Surrogate-model predictions

NiSi₂ (111) (fluorite type) with a Sb (0001) overlayer by ML-predicted r2SCAN+rVV10 (remark: this method has passed no lab check, and failed one on pairs that react) → work of separation 0.66 J/m²
PdHg (110)/Ga (111) by ML-predicted r2SCAN+rVV10 → work of separation 2.01 J/m²
I4/mcm Nb5Ge3(211) on Fm-3m Cu(110) by ML-predicted r2SCAN+rVV10 → work of separation 3.41 J/m²
R-3m Ba3As2O8(0001) on P4/nmm PbClF(001) by ML-predicted r2SCAN+rVV10 → work of separation 0.27 J/m²
MnAl (001)/YSi (001) by ML-predicted r2SCAN+rVV10 → work of separation 2.64 J/m²
Cu (110)/NaScO₂ (101̄4) by ML-predicted r2SCAN+rVV10 (remark: this method failed a lab check: work of separation) → work of separation 0.81 J/m²
Cu₆Sn₅ (100)/ScAl₃ (110) by ML-predicted r2SCAN+rVV10 → work of separation 2.26 J/m²
Li₃Sb (110)/Si (110) by ML-predicted r2SCAN+rVV10 → work of separation 1.42 J/m²
La₁₀Si₈O₃ (101̄0)/HfIr₃ (111) by ML-predicted r2SCAN+rVV10 → work of separation 3.46 J/m²
PtSn₂ (111)/Cu₃Au (111) by ML-predicted r2SCAN+rVV10 → work of separation 1.76 J/m²
Ta₂Se (001)/PbS (100) by ML-predicted r2SCAN+rVV10 (remark: this method failed a lab check: work of separation) → work of separation 0.4 J/m²
Ni₃Sn₄ (100)/LaOCl (001) by ML-predicted r2SCAN+rVV10 (remark: this method failed a lab check: work of separation) → work of separation 0.79 J/m²